| compound | method | interface energy per unit area [J/m2] |
|---|---|---|
| RuO2 on diamond(111) | ML-r2SCAN | 2.40 |
| BaSi6 on CdTe(001) | ML-r2SCAN | -0.92 |
| sodium/boron arsenide (110) interface | ML-r2SCAN | -0.22 |
| TaPd2 on InP(001) | ML-r2SCAN | 0.37 |
| Zr3Ir/indium phosphide (110) interface | ML-r2SCAN | -0.85 |
| YZn/N-terminated diamond(110) interface | ML-r2SCAN | 4.01 |
| platinum dialuminide/InAlAs2(001) interface | ML-r2SCAN | 0.94 |
| ErAu2/CdZnTe2(001) interface | ML-r2SCAN | 0.16 |
| gadolinium hexaboride/aluminum nitride (0001) interface | ML-r2SCAN | 2.14 |
| NiSi on GaN(000-1) | ML-r2SCAN | 1.35 |
| tungsten/zinc oxide (0001) interface | ML-r2SCAN | -0.11 |
| tungsten/boron phosphide (110) interface | ML-r2SCAN | 2.28 |